Within ML-r2SCAN meta-GGA, Al3Ga2Ce (space group P6/mmm) is found to have a formation energy of -0.3 eV/atom. K2Rb4BiAs2Au3 (space group Pmm2) was studied in ML-r2SCAN meta-GGA, where its formation energy equals -0.5 eV/atom.